Surrogate-model predictions

wurtzite AlN, complex of substitutional Sn on the Al site and Si at a site normally held by N at nearest-neighbour separation by surrogate HSE06 -> binding energy of the neutral pair 3.69 eV
rutile TiO2 (P42/mnm), Ga substituting for Ti paired with a Mn_Ti substitution by ML-HSE06 -> binding energy of the neutral pair 0.66 eV
rock-salt MgO, complex of Cl replacing an O atom and a V_O vacancy by ML-estimated HSE06 (remark: shallow levels aren't counted) -> ε(+1/0) referenced to the valence band edge 6.4 eV
4H-SiC, C occupying one Si site next to the Li interstitial by surrogate HSE06 -> fixed-charge binding energy (q = +1) 0.56 eV
zinc-blende SiGe (F-43m), complex of Au in place of one Ge atom and an extra, interstitial H atom, an ordered alloy by ML-estimated HSE06 -> binding energy of the pair in charge state 0 1.07 eV
zinc-blende InP (F-43m), first-neighbour pair formed by one Ta atom in place of a host In atom and Nb substituting for In by ML-predicted HSE06 (remark: shallow levels aren't counted) -> E_C − ε(+3/+2) 1.03 eV
InGaZnO4 (P2/m), V_O defect with an extra Mn atom between lattice sites as its nearest neighbour, an ordered alloy by estimated HSE06 (remark: shallow levels aren't counted) -> transition level above valence band (+6/+5) 0.05 eV
BeO, 0 state of the S_O–V_O complex, wurtzite by ML-r2SCAN -> energy barrier for diffusion (excluding formation) 5.19 eV